Estimated by a model fitted to DFT

estimated r²SCAN+rVV10 gives a TaNi$_2$(001)/hexagonal CdS(11$\bar{2}$0) stack (remark: this method failed a lab check: work of separation) a work per unit area to separate the interface into two free surfaces of 2.1 J/m².